Values estimated by a neural network for materials that may not exist.

The (111) surface plane of AcBi2Si2 (I4cm) was studied in ML-DFT (r2SCAN), where its γ_surf equals 0.4 J/m^2. The (001) surface plane of YFeO3 (Pnma) was studied in ML-r2SCAN+rVV10, where its γ_surf equals 1.7 J/m^2.